Within ML-r2SCAN+rVV10, the RhTe2/PtSe2 monolayer contact is found to have a unrelaxed work of separation of 0.38 J/m².